Rough figures, taken from calculations and perturbed at random.

Here the conduction-band offset (Li<sub>2</sub>S minus ZnSnAs<sub>2</sub>) for Fm-3m Li2S(110) on I-42d ZnSnAs2(110) is given by approximate r²SCAN+rVV10 with HSE06 band edges as about 0.95 eV.
Based on approximate r²SCAN+rVV10, the work of interfacial separation for MgB<sub>2</sub> (10-11) [P6/mmm] on a CaF<sub>2</sub> (110) [Fm-3m] substrate (remark: this method failed a lab check: work of separation) is estimated at 0.3 J m⁻².
With the approximate HSE06 functional, the maximum saddle-point energy of jumps in which the solute moves for diffusion of zinc-site magnesium via zinc vacancies in zinc sulphide (F-43m, cubic, zinc-blende, -2 charge state) works out to 0.43 eV.
For the E<sub>seg</sub> per defect of the ruthenium (11-21) grain boundary containing interstitial oxygen (site 1) and interstitial carbon (site 3), approximate r²SCAN yields -0.3 eV.
Density functional theory with approximate LDA (VASP, on a learned potential's structure, mesh ang: 32) puts the E<sub>seg</sub> per defect for a Σ11(113) GB in Ir with interstitial Si (site 1) and substitutional H (compressed site) at about -0.69 eV.
Property: (2-/-) charge transition level above the VBM; system: a silicon–vacancy defect pair (SiGa–VAs) in ZB gallium arsenide (remark: Si_Ga–v_As(-1) can rearrange into a lower defect; Si_Ga–v_As(-2) can rearrange into a lower defect; Si_Ga–v_As can rearrange into a lower defect; at or just beyond a band edge in HSE06); approximate HSE06 value: about 1.14 eV.
